Surrogate-model predictions

* 3C-CSi (F-43m), diffusion of silicon-site nitrogen via silicon vacancies, q = -1: estimated DFT-r2SCAN migration barrier 4.92 eV